# Values estimated by a neural network for possibly hypothetical materials

an ML model of the study of adsorption in HSE06+D4 (starting from r²SCAN+rVV10's structures) run on tetragonal MnAl3 (space group I4/mmm), (112) slab finished: ΔE_ads of O (HSE06-D4) = -1.13 eV
ML-r2SCAN run on monoclinic Zr6Sn2C (space group P21/c), (111) slab finished: chlorine adsorption energy calculated with the r²SCAN functional = -3.24 eV
ML-RPBE run on monoclinic MgIn3Sn (space group P21/c), (100) slab finished: E_ad of H using RPBE = 0.43 eV
an ML model of the study of adsorption in HSE06 (starting from r²SCAN's structures) run on orthorhombic CrFeCo (space group Imma), (101) slab finished: E_ads(H) from HSE06 = -0.86 eV
an ML model of the study of adsorption in HSE06 (starting from r²SCAN's structures) run on ZnMoO4 (space group P2/c), (010) surface finished: E_ads(H) from HSE06 = 0.16 eV
ML-r2SCAN run on Pd3Sb4 (space group C2/m), (100) surface finished: hydrogen adsorption energy calculated with the r²SCAN functional = 0.23 eV
ML-r2SCAN run on monoclinic FeCoRh2 (space group P21), (100) slab finished: ΔE_NH3* (r2SCAN) = -0.94 eV
ML-RPBE run on tetragonal BaPdIn2Si (space group I4mm), (112) slab finished: E_ad of H using RPBE = -0.25 eV
ML-RPBE run on tetragonal BaAl4Ge3 (space group P4/mmm), (102) slab finished: E_ad of H using RPBE = -0.21 eV
ML-BEEF-vdW, on RPBE's structures run on hexagonal RhRu3 (space group P-6m2), (0001) slab finished: adsorption energy ΔE_H calculated with the BEEF-vdW functional = -0.47 eV
ML-RPBE run on NaZr2Te4 (space group P2/m), (10-2) surface finished: E_ad of O using RPBE = -0.26 eV
ML-RPBE run on tetragonal MgNiSi (space group P4/nmm), (001) slab finished: E_ad of H using RPBE = -0.02 eV
ML-r2SCAN run on cubic VMo3C3 (space group Pm-3m), (111) slab finished: fluorine adsorption energy calculated with the r²SCAN functional = -1.45 eV
an ML model of the study of adsorption in HSE06 (starting from r²SCAN+rVV10's structures) run on orthorhombic YRuSn2 (space group Cmcm), (130) slab finished: E_ads(S) from HSE06 = -2.04 eV
an ML model of the study of adsorption in HSE06 (starting from r²SCAN's structures) run on cubic Cs2ThBr6 (space group Fm-3m), (111) slab finished: HSE06 adsorption energy of CH3 = 2.10 eV
an ML model of the study of adsorption in HSE06+D4 (starting from r²SCAN's structures) run on orthorhombic zinc titanium nitride (space group Pna21), (100) slab finished: ΔE_ads of O (HSE06-D4) = 0.80 eV
an ML model of the study of adsorption in HSE06+D4 (starting from r²SCAN's structures) run on orthorhombic Mo2CoH2 (space group Immm), (011) slab finished: ΔE_ads of H (HSE06-D4) = -0.82 eV
ML-r2SCAN run on cubic TaInCo4 (space group F-43m), (111) slab finished: fluorine adsorption energy calculated with the r²SCAN functional = -1.41 eV
an ML model of the study of adsorption in HSE06+D4 (starting from r²SCAN's structures) run on tetragonal Sc2FeIn8 (space group P4/mmm), (103) slab finished: ΔE_ads of H (HSE06-D4) = -0.39 eV
ML-RPBE run on orthorhombic Y3RhSe6 (space group F222), (313) slab finished: E_ad of N using RPBE = 1.23 eV
ML-RPBE run on monoclinic HgPt2Ga (space group Cm), (110) slab finished: E_ad of H using RPBE = -0.20 eV
ML-RPBE run on tetragonal ZrCu2B2 (space group I4/mmm), (112) slab finished: E_ad of S using RPBE = -1.93 eV
ML-RPBE run on cubic Co6Sn23 (space group Fm-3m), (111) slab finished: E_ads of OH (RPBE) = 0.25 eV
ML-r2SCAN run on ScBaGe (space group Pnma), (101) surface finished: hydrogen adsorption energy calculated with the r²SCAN functional = -0.98 eV